Output of a DFT surrogate for materials that may not exist (not first-principles results).

[ML-r²SCAN] Ca2NbAuO6 (P21/c): vibrational contribution to the free energy at 600 K = -60 meV per atom
[ML-r²SCAN+U] NiLiO2 (#12): vibrational contribution to the free energy at 600 K = -18 meV per atom
[ML-r²SCAN] PtAl10Sc (#143): vibrational contribution to the free energy at 600 K = -108 meV per atom
[ML-r²SCAN] ZrP (#69): vibrational contribution to the free energy at 600 K = -104 meV per atom